Properties predicted by machine learning for known or invented materials (not calculations)

With ML-r2SCAN+rVV10, we obtain for non-crystalline boron yttrium oxide (Y/(B+Y) = 0.38) (remark: a learned potential made the glass) a volumetric mass density of 3.65 g cm⁻³. With ML-r2SCAN+rVV10, we obtain for amorphous Co63Si25P12 oxide (remark: a learned potential made the glass) a volumetric mass density of 3.87 g cm⁻³. Calculations on non-crystalline Ge–Te–Se (23 at.% Ge, 28 at.% Te and 49 at.% Se) with ML-r2SCAN+rVV10 (remark: a learned potential made the glass) yield a volumetric mass density of 4.64 g cm⁻³. With ML-r2SCAN+rVV10, we obtain for amorphous Zr46Ti31Si23 oxide (remark: a learned potential made the glass) a volumetric mass density of 4.25 g cm⁻³. With ML-r2SCAN+rVV10, we obtain for non-crystalline HfBInO$_x$ (Hf:B:In = 70:20:10) (remark: a learned potential made the glass) a volumetric mass density of 8.10 g cm⁻³. With ML-r2SCAN+rVV10, we obtain for amorphous Ga53Cu47 oxide (remark: a learned potential made the glass) a volumetric mass density of 5.31 g cm⁻³. Calculations on amorphous In44Ga35Zn21 oxide with ML-r2SCAN+rVV10 (remark: a learned potential made the glass) yield a volumetric mass density of 6.10 g cm⁻³. With ML-DFT (r2SCAN), we obtain for a-Cu–Zr (61 at.% Cu and 39 at.% Zr) (remark: a learned potential made the glass) a volumetric mass density of 7.65 g cm⁻³. With ML-r2SCAN+rVV10, we obtain for amorphous Ge66Se16Te18 (remark: a learned potential made the glass) a volumetric mass density of 5.20 g cm⁻³. With ML-r2SCAN+rVV10, we obtain for non-crystalline B-Ge-Si-O-N (cation ratio B:Ge:Si = 56:23:21, N/(N+O) = 0.31) (remark: a learned potential made the glass) a volumetric mass density of 2.60 g cm⁻³. Calculations on amorphous In69Si20Sn11 oxide with ML-r2SCAN+rVV10 (remark: a learned potential made the glass) yield a volumetric mass density of 5.99 g cm⁻³. Calculations on amorphous P48B42Sr10 with ML-DFT (r2SCAN) (remark: a learned potential made the glass) yield a volumetric mass density of 3.53 g cm⁻³. With ML-r2SCAN+rVV10, we obtain for amorphous Sn5Sb4Hf91 (remark: a learned potential made the glass) a volumetric mass density of 13.14 g cm⁻³. Calculations on a-Ni–Co–B (59 at.% Ni, 14 at.% Co and 27 at.% B) with ML-DFT (r2SCAN) (remark: a learned potential made the glass) yield a volumetric mass density of 8.20 g cm⁻³. With ML-r2SCAN+rVV10, we obtain for amorphous Zn43Lu43Zr14 oxide (remark: a learned potential made the glass) a volumetric mass density of 7.42 g cm⁻³. Calculations on amorphous Bi68Ta22Zr10 oxide with ML-r2SCAN+rVV10 (remark: a learned potential made the glass) yield a volumetric mass density of 8.22 g cm⁻³. With ML-r2SCAN+rVV10, we obtain for non-crystalline TeTaO$_x$ (Te:Ta = 53:47) (remark: a learned potential made the glass) a volumetric mass density of 6.44 g cm⁻³. With ML-r2SCAN+rVV10, we obtain for amorphous Zn69Mg27In4 oxide (remark: a learned potential made the glass) a volumetric mass density of 4.90 g cm⁻³. Calculations on a-Fe–W–P (81 at.% Fe, 8 at.% W and 11 at.% P) with ML-DFT (r2SCAN) (remark: a learned potential made the glass) yield a volumetric mass density of 8.61 g cm⁻³. Calculations on amorphous Ga70Al13Mg11Ba6 oxynitride with 47% N with ML-r2SCAN+rVV10 (remark: a learned potential made the glass) yield a volumetric mass density of 4.84 g cm⁻³. Calculations on non-crystalline As–Te–S (24 at.% As, 4 at.% Te and 72 at.% S) with ML-r2SCAN+rVV10 (remark: a learned potential made the glass) yield a volumetric mass density of 2.83 g cm⁻³. With ML-r2SCAN+rVV10, we obtain for non-crystalline ZrYBaAlO$_x$ (Zr:Y:Ba:Al = 53:23:14:10) (remark: a learned potential made the glass) a volumetric mass density of 5.16 g cm⁻³. Calculations on non-crystalline GaGeInO$_x$ (Ga:Ge:In = 80:14:6) with ML-r2SCAN+rVV10 (remark: a learned potential made the glass) yield a volumetric mass density of 5.23 g cm⁻³. Calculations on non-crystalline MgSrBO$_x$ (Mg:Sr:B = 84:8:8) with ML-r2SCAN+rVV10 (remark: a learned potential made the glass) yield a volumetric mass density of 3.09 g cm⁻³. Calculations on non-crystalline Si-Al-O-N (cation ratio Si:Al = 73:27, N/(N+O) = 0.32) with ML-r2SCAN+rVV10 (remark: a learned potential made the glass) yield a volumetric mass density of 2.73 g cm⁻³. Calculations on non-crystalline YSiO$_x$ (Y:Si = 73:27) with ML-r2SCAN+rVV10 (remark: a learned potential made the glass) yield a volumetric mass density of 4.57 g cm⁻³. With ML-r2SCAN+rVV10, we obtain for amorphous Sb28Te36Se36 (remark: a learned potential made the glass) a volumetric mass density of 5.50 g cm⁻³. Calculations on amorphous Zr65Gd35 oxide with ML-r2SCAN+rVV10 (remark: a learned potential made the glass) yield a volumetric mass density of 6.15 g cm⁻³. Calculations on non-crystalline TaPbO$_x$ (Ta:Pb = 54:46) with ML-r2SCAN+rVV10 (remark: a learned potential made the glass) yield a volumetric mass density of 8.07 g cm⁻³. Calculations on non-crystalline Si-Ba-Y-O-N (cation ratio Si:Ba:Y = 75:18:7, N/(N+O) = 0.16) with ML-r2SCAN+rVV10 (remark: a learned potential made the glass) yield a volumetric mass density of 3.35 g cm⁻³. With ML-r2SCAN+rVV10, we obtain for non-crystalline Zr-Al-Hf-O-N (cation ratio Zr:Al:Hf = 42:37:21, N/(N+O) = 0.1) (remark: a learned potential made the glass) a volumetric mass density of 5.79 g cm⁻³. Calculations on amorphous Zn66In23Ga11 oxide with ML-r2SCAN+rVV10 (remark: a learned potential made the glass) yield a volumetric mass density of 5.89 g cm⁻³.